Machine-learning estimates, not calculations

formula & theory & ideal work of separation (W$_{sep}$) [J/m²] \\
\hline
FeCo (110)/LaMg$_3$ (100) junction & ML-r²SCAN+rVV10 & 2.8 \\
tetragonal HfO$_2$ (101)/ZnSe$_2$ (110) junction & ML-r²SCAN+rVV10 & 0.7 \\